ML estimates for possibly hypothetical materials (not first-principles results)

[ML-HSE06 + spin-orbit coupling] AlAs0.3125Sb0.6875/In0.125Al0.75Ga0.125As0.625Sb0.375 on InAs(001) (remark: this method failed a lab check): conduction band lineup (second layer measured from the first layer) = -0.10 eV
[ML-HSE06 + spin-orbit coupling] InP0.8125Sb0.1875/InAs0.4375P0.5625, strained to Al0.5Ga0.5Sb (001) (remark: this method failed a lab check): conduction band lineup (second layer measured from the first layer) = -0.11 eV
[ML-HSE06 + spin-orbit coupling] Al0.4375Ga0.5625Sb/AlAs0.3125Sb0.6875, strained to InP (001) (remark: this method failed a lab check): conduction band lineup (second layer measured from the first layer) = -0.07 eV
[ML-HSE06 + spin-orbit coupling] In0.375Ga0.625As0.375Sb0.625/In0.25Al0.25Ga0.5As, strained to InAs (001) (remark: this method failed a lab check): conduction band lineup (second layer measured from the first layer) = -0.06 eV
[ML-HSE06 + spin-orbit coupling] InSb/In0.0625Al0.4375Ga0.5As0.375Sb0.625, strained to InAs (110) (remark: this method failed a lab check): conduction band lineup (second layer measured from the first layer) = 0.16 eV
[ML-HSE06 + spin-orbit coupling] In0.1875Al0.8125As/In0.6875Al0.3125As0.4375P0.5625, strained to InP (001) (remark: this method failed a lab check): conduction band lineup (second layer measured from the first layer) = -0.26 eV
[ML-HSE06 + spin-orbit coupling] In0.75Al0.25P/Al0.625Ga0.375As on GaAs0.9375Sb0.0625(001) (remark: this method failed a lab check): conduction band lineup (second layer measured from the first layer) = 0.14 eV
[ML-HSE06 + spin-orbit coupling] In0.5625Al0.4375P/In0.125Al0.375Ga0.5As0.8125Sb0.1875, strained to GaAs0.5625P0.4375 (001) (remark: this method failed a lab check): conduction band lineup (second layer measured from the first layer) = 0.10 eV
[ML-HSE06 + spin-orbit coupling] In0.25Ga0.75As0.6875P0.3125/Zn0.9375Cd0.0625Se on InP(110) (remark: this method failed a lab check): conduction band lineup (second layer measured from the first layer) = 0.29 eV
[ML-HSE06 + spin-orbit coupling] Ge/Zn0.5Cd0.5Se, strained to AlP (110) (remark: this method failed a lab check): conduction band lineup (second layer measured from the first layer) = -0.20 eV
[ML-HSE06 + spin-orbit coupling] AlAs0.5625Sb0.4375/Cd0.3125Mg0.6875Se on InP(001) (remark: this method failed a lab check): conduction band lineup (second layer measured from the first layer) = -0.44 eV
[ML-HSE06 + spin-orbit coupling] Si0.9375Ge0.0625/Al0.6875Ga0.3125As on Ge(110) (remark: this method failed a lab check): conduction band lineup (second layer measured from the first layer) = 0.58 eV
[ML-HSE06 + spin-orbit coupling] In0.5625Al0.3125Ga0.125As/Zn0.625Cd0.375S0.375Se0.625, strained to InP (001) (remark: this method failed a lab check): conduction band lineup (second layer measured from the first layer) = 0.05 eV
[ML-HSE06 + spin-orbit coupling] Si0.875Sn0.125/Fe, strained to Si (001) (remark: this method failed a lab check): conduction band lineup (second layer measured from the first layer) = 0.36 eV
[ML-HSE06 + spin-orbit coupling] Si0.375Ge0.625/Si0.71875Ge0.28125 on GaAs0.75Sb0.25(110) (remark: this method failed a lab check): conduction band lineup (second layer measured from the first layer) = -0.13 eV
[ML-HSE06 + spin-orbit coupling] AlAs/In0.5Al0.4375Ga0.0625As, strained to In0.25Al0.75As (001) (remark: this method failed a lab check): conduction band lineup (second layer measured from the first layer) = -0.15 eV
[ML-HSE06 + spin-orbit coupling] In0.1875Al0.8125Sb/In0.625Ga0.375As0.5P0.5, strained to GaAs (001) (remark: this method failed a lab check): conduction band lineup (second layer measured from the first layer) = -0.15 eV
[ML-HSE06 + spin-orbit coupling] Zn0.25Cd0.75Se/In0.6875Al0.125Ga0.1875As0.1875P0.8125 on Zn0.25Cd0.75Se(001) (remark: this method failed a lab check): conduction band lineup (second layer measured from the first layer) = 0.27 eV
[ML-HSE06 + spin-orbit coupling] AlAs0.25Sb0.75/In0.3125Al0.6875As0.8125Sb0.1875, strained to InP (001) (remark: this method failed a lab check): conduction band lineup (second layer measured from the first layer) = -0.12 eV
[ML-HSE06 + spin-orbit coupling] CdS/Hg0.4375Zn0.5Mg0.0625S0.875Se0.125, strained to GaSb (001) (remark: this method failed a lab check): conduction band lineup (second layer measured from the first layer) = -0.30 eV
[ML-HSE06 + spin-orbit coupling] In0.375Al0.5Ga0.125As0.5625P0.4375/AlAs, strained to InP (001) (remark: this method failed a lab check): conduction band lineup (second layer measured from the first layer) = -0.09 eV
[ML-HSE06 + spin-orbit coupling] Si0.90625Ge0.03125Sn0.0625/Si0.9375Sn0.0625, strained to Si0.75Ge0.25 (001) (remark: this method failed a lab check): conduction band lineup (second layer measured from the first layer) = -0.02 eV
[ML-HSE06 + spin-orbit coupling] In0.5625Ga0.4375As/Al0.5Ga0.5As0.375Sb0.625, strained to InP (001) (remark: this method failed a lab check): conduction band lineup (second layer measured from the first layer) = 1.04 eV
[ML-HSE06 + spin-orbit coupling] AlP/Al0.625Ga0.375As0.875P0.125, strained to In0.25Ga0.75P (001) (remark: this method failed a lab check): conduction band lineup (second layer measured from the first layer) = 0.46 eV
[ML-HSE06 + spin-orbit coupling] Si0.4375Ge0.5625/Si0.125Ge0.875, strained to GaAs (001) (remark: this method failed a lab check): conduction band lineup (second layer measured from the first layer) = 0.25 eV
[ML-HSE06 + spin-orbit coupling] AlSb/In0.0625Al0.25Ga0.6875As0.4375Sb0.5625, strained to In0.875Al0.125As (001) (remark: this method failed a lab check): conduction band lineup (second layer measured from the first layer) = -0.48 eV
[ML-HSE06 + spin-orbit coupling] Si0.125Ge0.875/Si0.53125Ge0.46875, strained to Si0.25Ge0.75 (001) (remark: this method failed a lab check): conduction band lineup (second layer measured from the first layer) = -0.36 eV
[ML-HSE06 + spin-orbit coupling] AlP0.8125Sb0.1875/In0.3125Ga0.6875As0.75P0.25, strained to GaAs (001) (remark: this method failed a lab check): conduction band lineup (second layer measured from the first layer) = 0.06 eV
[ML-HSE06 + spin-orbit coupling] Zn0.875Mg0.125Se0.6875Te0.3125/In0.25Ga0.75As, strained to GaP (001) (remark: this method failed a lab check): conduction band lineup (second layer measured from the first layer) = -0.24 eV
[ML-HSE06 + spin-orbit coupling] InAs0.75P0.25/CdS0.9375Te0.0625 on Ge(110) (remark: this method failed a lab check): conduction band lineup (second layer measured from the first layer) = 0.01 eV
[ML-HSE06 + spin-orbit coupling] Si0.96875Ge0.03125/Si0.40625Ge0.59375 on Si0.25Ge0.75(001) (remark: this method failed a lab check): conduction band lineup (second layer measured from the first layer) = 0.51 eV
[ML-HSE06 + spin-orbit coupling] Zn0.4375Mg0.5625Se0.3125Te0.6875/InAs0.875Sb0.125, strained to InAs0.75Sb0.25 (001) (remark: this method failed a lab check): conduction band lineup (second layer measured from the first layer) = -1.45 eV